Predictions of a model fitted to DFT (not simulated directly).

Ba5La3Cu5Ag2Se13 (R-3, No. 148)
functional: ML-r²SCAN+rVV10
CBM effective mass: 0.88 m0

Ba3La6In5Cu3Te9S12 (Cmcm)
functional: ML-r²SCAN+rVV10
CBM effective mass: 0.61 m0